{"formula": "WF2·2H2O", "sg": "C2/c", "xc": "ML-r2SCAN+rVV10", "hole effective mass [m_0]": 9.5}
{"formula": "NaBaScCl₆", "sg": "P3̄1c", "xc": "ML-r2SCAN+rVV10", "hole effective mass [m_0]": 6.9}
{"formula": "PaAs₃Cl₄F₁₀", "sg": "P1̄", "xc": "ML-r2SCAN+rVV10", "hole effective mass [m_0]": 5.8}
{"formula": "Hf₂TiN₄", "sg": "Pbam", "xc": "ML-DFT (r2SCAN)", "hole effective mass [m_0]": 0.65}
{"formula": "KLiPbO₃", "sg": "P2₁/m", "xc": "ML-DFT (r2SCAN)", "hole effective mass [m_0]": 4.6}
{"formula": "Li₂BeSiSe₄", "sg": "C222₁", "xc": "ML-DFT (r2SCAN)", "hole effective mass [m_0]": 0.83}
{"formula": "Ca₁₁H₁₁NO₂", "sg": "P2₁/m", "xc": "ML-r2SCAN+rVV10", "hole effective mass [m_0]": 3.8}
{"formula": "NaLiAl2Te4", "sg": "P-1", "xc": "ML-r2SCAN+rVV10, without spin-orbit coupling, averaged at 300 K, over all directions", "average hole effective mass [m_0]": 1.00}
{"formula": "MnZrBr₆", "sg": "P3̄1c", "xc": "ML-r2SCAN+U+rVV10", "hole effective mass [m_0]": 7.5}
{"formula": "TaNb2B3O12", "sg": "I41/amd", "xc": "ML-DFT (r2SCAN)", "hole effective mass [m_0]": 2.04}
{"formula": "Y₃Al₅O₁₂", "sg": "Ia3̄d", "xc": "ML-DFT (r2SCAN)", "hole effective mass [m_0]": 4.1}
{"formula": "Rb4Ce3PuS8", "sg": "R-3m", "xc": "ML-r2SCAN+rVV10", "hole effective mass [m_0]": 34}